Surrogate-model predictions

With ML-predicted HSE06, we obtain for a vacancy of Hf next to interstitial Fe in polar orthorhombic HfO2 a binding energy (positive if they attract) (v_Hf(-2) + Fe_i(+2) → v_Hf–Fe_i(0)) of 4.46 eV.
Calculations on the nearest-neighbour pair of a single In vacancy and the In vacancy in bixbyite In2O3 with ML-HSE06 yield an energy lowering upon pairing, v_In(0) + v_In(0) → v_In–v_In(0) of 1.31 eV.